Machine-learning estimates, not calculations

Task: estimate the estimated HSE06 result for Ba on Si's site next to P on Si's site in beta-Si3N4 (P63/m).
Answer: binding energy of the complex for (Ba<sub>Si</sub>-P<sub>Si</sub>)<sup>••</sup> from Ba<sub>Si</sub><sup>•</sup> + P<sub>Si</sub><sup>•</sup> (positive = bound) 0.49 eV

Task: estimate the surrogate HSE06 result for the (Y<sub>Ti</sub>–C<sub>Ti</sub>) defect complex in anatase (titanium dioxide) (remark: shallow levels aren't counted).
Answer: transition level ε(0/+1) measured from the VBM 1.07 eV

Q: What does surrogate HSE06 give for the (Na<sub>i</sub>–Na<sub>i</sub>) defect complex in baddeleyite (zirconia)?
A: The binding energy of the complex for (Na<sub>i</sub>-Na<sub>i</sub>)<sup>••</sup> from Na<sub>i</sub><sup>•</sup> + Na<sub>i</sub><sup>•</sup> (positive = bound) is -0.04 eV.

Task: estimate the surrogate HSE06 result for the (Ti<sub>Zr</sub>–Li<sub>Hf</sub>) defect complex in HZO (Pc) (ordered alloy phase) (remark: shallow levels aren't counted).
Answer: transition level ε(−3/−1) measured from the VBM 1.6 eV

Q: What does ML-estimated r²SCAN give for Cu migration by the interstitial mechanism in YF3 (Pnma) (orthorhombic, charge 0)?
A: The migration barrier is 0.74 eV.

Q: What does surrogate HSE06 give for interstitial vanadium paired with a fluorine-for-oxygen substitution in hexagonal lanthanum oxide (P-3m1) (remark: shallow levels aren't counted)?
A: The transition level ε(−2/−1) measured from the VBM is 4.85 eV.

Q: What does ML-estimated HSE06 give for O on C's site next to Sb on C's site in 3C-SiC (F-43m)?
A: The binding energy of the complex for (O<sub>C</sub>-Sb<sub>C</sub>)<sup>•</sup> from O<sub>C</sub><sup>×</sup> + Sb<sub>C</sub><sup>•</sup> (positive = bound) is 1.25 eV.

Q: What does surrogate HSE06 give for the (Zr<sub>Al</sub>–Sn<sub>Al</sub>) defect complex in corundum (alumina)?
A: The binding energy of the complex for Fermi level in the middle of the gap (positive = bound) is -0.39 eV.

Task: estimate the estimated HSE06 result for the (H<sub>i</sub>–P<sub>Hf</sub>) defect complex in monoclinic hafnium oxide (remark: shallow levels aren't counted).
Answer: transition level ε(−2/0) measured from the VBM 4.5 eV

Q: What does ML-predicted HSE06 give for the (Co<sub>i</sub>–Sc<sub>Mo</sub>) defect complex in 2H-molybdenum disulfide (P6<sub>3</sub>/mmc) (remark: shallow levels aren't counted)?
A: The transition level ε(−1/0) measured down from the CBM is 1.22 eV.

Task: estimate the ML-predicted r²SCAN result for tantalum hopping between interstitial positions in β-gallium oxide (doubly positive).
Answer: migration barrier 1.38 eV

Q: What does ML-HSE06 give for the (F<sub>i</sub>–O<sub>As</sub>) defect complex in CuAu-I ordered As<sub>2</sub>GaIn (ordered alloy phase)?
A: The binding energy of the complex for (O<sub>As</sub>-F<sub>i</sub>)<sup>×</sup> from O<sub>As</sub><sup>•</sup> + F<sub>i</sub>′ (positive = bound) is 1.13 eV.